Estimated by a model fitted to DFT

| Compound | Case | Method | Result |
|---|---|---|---|
| polar orthorhombic hafnium(IV) oxide | V_Hf-mediated P_Hf diffusion, charge state -3 | surrogate r2SCAN | migration barrier 3.63 eV |
| alpha-aluminum(III) oxide | K-S pair (K_i–S_O) | surrogate HSE06 | binding energy for (S_O–K_i) (q = +1) formed from S_O (q = 0) + K_i (q = +1) (energy released on pairing) 0.21 eV |
| 4H-carborundum | vacancy-Te pair (VSi–TeC) | estimated HSE06 | binding energy for E_F at midgap (energy released on pairing) 4.84 eV |